Rough figures, taken from calculations and perturbed at random

When Si migration by the interstitial mechanism in Al2O3 (space group C2/m) (θ-phase, charge +4) is calculated with approximate r2SCAN (remark: In r2SCAN a form with the displaced host atom further from the guest, or the host further rearranged, lies up to 0.2 eV below the lowest compact form), the energy barrier for diffusion (excluding formation) (along [0 1 0]) is 1.58 eV.

When an interstitial F atom and a single S atom replacing O side by side in monoclinic HfO2 is calculated with approximate HSE06 (remark: S_O–F_i can rearrange into a lower defect; the host may rearrange around F_i(0); F_i can rearrange into a lower defect), the binding energy, neutral complex from neutral partners is 1.74 eV.